Machine-learning estimates, not calculations

ML-estimated HSE06 hybrid DFT predicts that Hf-site La paired with F in an interstitial position (La_{Hf}–F_{i}) in monoclinic hafnium oxide (No. 14) (remark: shallow levels aren't counted) has a transition level above valence band (0/-2) of 1.69 eV.